| Compound | Symmetry | Method | Remark | Estimated band gap Eg [eV] |
|---|---|---|---|---|
| triclinic C14H20CuN4O12Zn | P-1 | ML-r2SCAN+rVV10 | - | 1.77 |
| monoclinic RhGeSe | P2_1 | ML-TASK | - | 0.61 |
| monoclinic PbC3O8 | P2 | ML-r2SCAN+rVV10 | - | 1.97 |
| TiPd4Au5 | P-1 | ML-r²SCAN | - | 0.00 |
| orthorhombic YAlB2O6 | P2_12_12_1 | ML-r2SCAN+U | - | 6.26 |
| Ca3La9Y9AlGa3Bi3 | Cmce | ML-r2SCAN+rVV10 | - | 0.00 |
| CsRb2In3S6 | P-1 | ML-r2SCAN+rVV10 | - | 2.62 |
| orthorhombic CuZnTaO4 | Cmcm | ML-r2SCAN+rVV10 | - | 1.48 |
| monoclinic Y6Ag23Sn | C2/m | ML-r²SCAN | - | 0.00 |
| Zr2Ta3Ti3Co4 | Fmm2 | ML-r²SCAN | - | 0.00 |
| monoclinic Cs2SnAsH | P2_1/m | ML-r²SCAN | - | 0.88 |
| hexagonal Pt2Zn3Ge2 | P6_3/mmc | ML-r²SCAN | - | 0.00 |
| BaMg5Si3 | Cmcm | ML-r²SCAN | - | 0.00 |
| orthorhombic Ca9As2Se6 | Cmcm | ML-r²SCAN | - | 1.23 |
| cubic Pt2NiCu | Fm-3m | ML-r²SCAN | - | 0.00 |
| monoclinic NaRbPbS2 | C2/m | ML-r2SCAN+rVV10 | - | 1.92 |
| orthorhombic Ba6Ca2Se2OF10 | Pmma | ML-r²SCAN | - | 3.20 |
| monoclinic Na2MnGa2O6 | Pc | ML-r2SCAN+U+rVV10 | - | 2.42 |
| rhombohedral FeRu7Si8 | R3 | ML-r²SCAN | - | 0.00 |
| tetragonal Ba4CuGa4 | P4_2/nmc | ML-r²SCAN | - | 0.00 |
| rhombohedral Ra2AsTe | R-3m | ML-r2SCAN+rVV10 | - | 0.82 |
| orthorhombic CaGdO(BO3) | Ccc2 | ML-TASK | - | 5.85 |
| hexagonal NaMgI3 | P6_3/mmc | ML-r2SCAN+U | - | 3.77 |
| orthorhombic Y2NiSiO6 | Pca2_1 | ML-r2SCAN+U | - | 3.47 |
| tetragonal CsBa2SiO4F | I4/mcm | ML-r²SCAN | - | 5.00 |
| tetragonal YNi6Pt24Pb | P4/mmm | ML-r²SCAN | - | 0.00 |
| CaPbZr2O6 | Pmc21 | ML-r2SCANh | - | 4.60 |
| LiCaZn14Co3Ni9 | P-6m2 | ML-r²SCAN | - | 0.00 |
| tetragonal SrHAt | P4/nmm | ML-r2SCAN+rVV10 | - | 3.40 |
| tetragonal Nd3NiIrPt5 | I-4m2 | ML-r²SCAN | 4f levels left out | 0.00 |
| tetragonal Cu2BeO4 | I4_1/amd | ML-r²SCAN | - | 0.59 |
| monoclinic Ac5Zr9Mn2O8 | P2_1 | ML-r²SCAN | - | 0.00 |